Formula  Symmetry  Case  Functional  Result
Sc4MnFe3B12(010) surface  Immm  -  ML-BEEF-vdW, on RPBE's structures  ΔE_ads of O* (DFT, BEEF-vdW) -2.09 eV
PdPtCuAl(103) surface  Pmmm  -  ML-RPBE  RPBE ΔE_ads(*H) -0.36 eV
In2SiTe  I-42d  (110) surface  ML-DFT-r2SCAN  H adsorption energy (r2SCAN) -0.12 eV
Sm2V2O7(111) surface  Fd-3m  -  an ML model of the study of adsorption in HSE06 (starting from r²SCAN's structures)  ΔE_ads(CH3) at the HSE06 level 0.47 eV
Gd2GeO5(10-2) surface  P2_1/c  -  ML-DFT-r2SCAN  H adsorption energy (r2SCAN) 0.90 eV
V5Fe4Zn(001) surface  P2_1/m  -  ML-DFT-r2SCAN  ΔE_ads(NH3) at the r²SCAN level -0.75 eV
Cu7Te4(0001) surface  P-3m1  -  ML-RPBE  ΔE_ads(CO) at the RPBE level -0.22 eV
Cd3BeS4(221) surface  P-43m  -  ML-RPBE  RPBE ΔE_ads(*O) 1.49 eV